A fitted model's guesses

1. MgZnAl4O8 (space group Pmma, #51): ML-DFT-HSE06 sub-bandgap reflectance 0.073
2. SrNb2O3(PO4)2 (space group R-3c, #167): ML-DFT-r2SCAN sub-bandgap reflectance 0.102